# Approximate values from a learned model for real and hypothetical materials (not simulated directly)

When KV(SO4)2 [R-3] is calculated with ML-r2SCAN+U, the ΔE to next VB (same spin) is 0.07 eV. We ran ML-r2SCAN shifted to the HSE06 gap on triclinic Sr2Ca5GeP2C3 [P-1, triclinic] and found that its E_onset (direct absorption, α = 1/μm) is 1.5 eV. We ran ML-r2SCAN meta-GGA on Sr3Au2Ga9 [Immm] and found that its B/G ratio is 1.7. We ran ML-r2SCAN meta-GGA on monoclinic Sc6AsSe2S3 [C2/m, monoclinic] and found that its ħω_p (intraband, unscreened) is 3.7 eV. We ran ML-r2SCAN meta-GGA on tetragonal LaMnZnPt2 [I-4m2, tetragonal] and found that its interband imaginary permittivity ε″ at 3 eV is 13. We ran ML-r2SCAN meta-GGA on hexagonal Hf4ZnC3 [P63/mmc, hexagonal] and found that its minimum principal-axis bare plasma energy ħω_p,min is 1.7 eV. When Hf5Al3GaBi6Te2Pt4 [P63/mcm] is calculated with ML-r2SCAN meta-GGA, the shear wave velocity is 1.7 km s⁻¹. When tetragonal Mg2Rh4Sn2B [I4/mmm, tetragonal] is calculated with ML-r2SCAN meta-GGA, the bulk modulus B is 144 GPa. When SrF2(110) [Fm-3m]/BaTiO3(100) [P4mm] is calculated with ML-r2SCAN+rVV10 with HSE06 band edges, the CBO (SrF2 − BaTiO3) is 3.1 eV. We ran ML-r2SCAN+rVV10 on tetragonal HgZnSn2As4 [I-4, tetragonal] and found that its estimated band gap including spin-orbit coupling is 0.0 eV. We ran ML-r2SCAN meta-GGA on a neutral Y vacancy in YCa4In4 [P63/mmc] (Y-rich) and found that its formation energy before geometry optimization is 2.2 eV. When trigonal Rb2CeYSe4 [P-3m1, trigonal] is calculated with ML-r2SCAN+rVV10, the electron density-of-states effective mass is 3 m0.